Machine-learning estimates, not calculations

{"compound": "4H-silicon carbide", "system": "Niᵢ migration, 2+ charge state", "method": "ML-DFT-r2SCAN", "migration barrier [eV]": 2.18}
{"compound": "Ge", "space_group": "Fd-3m", "system": "Mg migration by the interstitial mechanism, diamond-cubic, charge 0", "method": "estimated DFT-r2SCAN", "migration barrier [eV]": 1.02}
{"compound": "ZnSe", "space_group": "F-43m", "system": "W migration by the interstitial mechanism, zinc-blende, charge +2", "method": "estimated DFT-r2SCAN", "migration barrier [eV]": 1.05}
{"compound": "ZrO2", "space_group": "P21/c", "system": "Ti migration by the interstitial mechanism, monoclinic, charge 0", "method": "ML-predicted DFT-HSE06", "migration barrier [eV]": 2.55}
{"compound": "wurtzite beryllium oxide", "system": "Tiᵢ migration, 2+ charge state", "method": "surrogate DFT-r2SCAN", "migration barrier [eV]": 1.25}
{"compound": "LiTaO3", "space_group": "R3c", "system": "Sb migration by the interstitial mechanism, rhombohedral, charge -1", "method": "ML-predicted DFT-r2SCAN", "migration barrier [eV]": 0.69}
{"compound": "rhombohedral lanthanum aluminate", "system": "Gaᵢ migration, 3+ charge state", "method": "surrogate DFT-r2SCAN", "migration barrier [eV]": 1.01}
{"compound": "zinc blende indium phosphide", "system": "interstitial vanadium diffusion, 2+ charge state", "method": "estimated DFT-HSE06", "migration barrier [eV]": 1.39}
{"compound": "GeO2", "space_group": "P3121", "system": "As migration by the interstitial mechanism, α-quartz, charge +1", "method": "ML-estimated DFT-r2SCAN", "migration barrier [eV]": 0.96}
{"compound": "zinc blende gallium antimonide", "system": "calcium–vacancy pair moving on the gallium sublattice, 2- charge state", "method": "estimated DFT-r2SCAN", "migration barrier [eV]": 2}
{"compound": "fluorite-type calcium fluoride", "system": "Inᵢ migration, 3+ charge state", "method": "ML-DFT-r2SCAN", "migration barrier [eV]": 2.39}
{"compound": "garnet YAG", "system": "Sbᵢ migration, 1+ charge state", "method": "surrogate DFT-r2SCAN", "migration barrier [eV]": 0.76}
{"compound": "zircon-type ZrSiO₄", "system": "Geᵢ migration, 2+ charge state", "method": "estimated DFT-HSE06", "migration barrier [eV]": 0.64}
{"compound": "wurtzite aluminum nitride", "system": "Bᵢ migration, 1+ charge state", "method": "surrogate DFT-HSE06", "migration barrier [eV]": 1.34}